Estimated by a model fitted to DFT

Compound	Space group	System	Functional	Remark	Result
ZnTe (zinc telluride)	F-43m, cubic	migration of the Be interstitial, zinc-blende, q = 0	ML-r²SCAN	-	migration barrier 0.65 eV
wurtzite aluminum nitride	-	Al-site Li next to an Al vacancy	surrogate HSE	shallow levels aren't counted	ε(−4/−5) − Ev 3.8 eV
3C-SiC	F-43m	Cl on C's site next to interstitial Li	ML-predicted HSE	shallow levels aren't counted	ε(+2/0) − Ev 2.05 eV
wurtzite GaN	P63mc	Ba on Ga's site next to a vacancy of N	ML-predicted HSE	-	binding energy (energy released on pairing) for Ba_Ga⁻¹ + V_N⁺¹ -> (Ba_Ga-V_N)⁰ 2.11 eV
CuAu-I ordered In₀.₅Ga₀.₅As	-	Ga-site Sb next to Ga-site Sn, ordered alloy	surrogate HSE	-	binding energy (energy released on pairing) for Fermi energy at the conduction band edge -0.51 eV
monoclinic hafnium oxide	P2₁/c, monoclinic	Hf-site Sc next to a Be interstitial	ML-predicted HSE	-	binding energy (energy released on pairing) for Sc_Hf⁻¹ + Beᵢ⁺² -> (Sc_Hf-Beᵢ)⁺¹ 0.88 eV
diamond-cubic Ge	Fd-3m	P on Ge's site next to S on Ge's site	ML-estimated HSE	-	binding energy (energy released on pairing) for Fermi energy at mid-gap 0.84 eV
rutile (titanium dioxide)	-	Ti-site Fe next to a Cr interstitial	estimated HSE	-	binding energy (energy released on pairing) for Fe_Ti⁺¹ + Crᵢ⁺³ + h⁺ -> (Fe_Ti-Crᵢ)⁺⁵ -0.05 eV
GeO₂ (germanium dioxide)	P4₂/mnm, tetragonal	migration of the W interstitial, rutile, q = +1	estimated HSE	-	migration barrier 1.74 eV
rhombohedral perovskite lanthanum aluminate	-	La-site Sc next to a Cu interstitial	ML-HSE	-	binding energy (energy released on pairing) for neutral defects 0.71 eV
Nb (niobium)	Im-3m, cubic	vacancy-mediated Cd diffusion on the Nb sublattice, bcc	ML-predicted r²SCAN	-	migration barrier 1.07 eV
ZrO₂ (zirconia)	P4₂/nmc, tetragonal	migration of the K interstitial, tetragonal, q = +1	estimated r²SCAN	-	migration barrier 1.71 eV
GaAs (gallium arsenide)	F-43m, cubic	migration of the Cr interstitial, zinc-blende, q = +3	surrogate r²SCAN	-	migration barrier 1.31 eV
θ-alumina	-	Al-site La next to interstitial O	ML-estimated HSE	-	binding energy (energy released on pairing) for La_Al⁰ + Oᵢ⁺¹ -> (La_Al-Oᵢ)⁺¹ 0.71 eV
fluorite ceria	-	Ce-site Hf next to Ce-site Zn	ML-predicted HSE	shallow levels aren't counted	ε(+1/0) − Ev 0.81 eV
α-quartz silica	-	Si-site P next to a Li interstitial	ML-estimated HSE	shallow levels aren't counted	ε(+2/0) − Ev 4.31 eV